ML-r²SCAN+rVV10 shifted to the HSE06 gap gives C22H32N4O4 [P-1] a direct contribution to the absorption coefficient at 589 nm of 0.0 per μm.

ML-r²SCAN+U shifted to the HSE06 gap gives NaNi2Te2O10H3 [C2/m] a direct contribution to the absorption coefficient at 589 nm of 0.0 per μm.